Estimates, from a fitted model

For each compound: ML-estimated band gap [eV]; ML-estimated shear modulus [GPa]; ML-estimated thermal conductivity [W m⁻¹ K⁻¹]
WS1.94O0.06 | 2.09 42.2 82
Te0.95Pt0.05 | 0.28 17.1 1.10
Ba2V4(WO6)3 | 1.59 47.3 1.89
EuZn2N2 | 1.49 74 7.0
CuAl0.82Ga0.18O2 | 3.23 81 5.6
Ba2InBi0.99Nd0.01S5 [Cmc21, orthorhombic] | 2.23 22.2 0.66
CdAsSe0.4S0.6 [P21/c, monoclinic] | 1.32 20.3 1.48
InNaO3 | 3.20 34.9 3.57